Estimates, from a fitted model

Each compound, then its ML-estimated band-gap energy [eV]
BaTeW₀.₅Mo₁.₅O₉: 3.1
SbSeCl: 2.0
Zn₅Se₂Cl₆: 3.9
BaHg₂O₂: 2.1
KMgBr₃: 6.2
Yb0.92Gd0.08CeSe3: 1.1
Mg0.22Zn0.78O: 3.7
Cs₄LiZn₁₂GaS₁₆: 3.5
CaLa₁.₈Nd₀.₂S₄: 2.7
NdIn₃Br₁₂: 3.5
MgGeAg₂S₄: 2.7
Cs0.8Na0.2Te: 1.4
Zr0.25Ti0.75O2: 3.4
Nd₃InCuSe₇: 1.7
VS₁.₂O₀.₈: 0.55
NaH₂AsO₄: 5.2